Estimated by a model fitted to DFT

Compound	Case	Functional	Fixed-charge binding energy for Ge_Si(0) + v_Si(-2) → Ge_Si–v_Si(-2) [eV]
silicon	Ge_Si-V_Si complex	ML-HSE06	0.39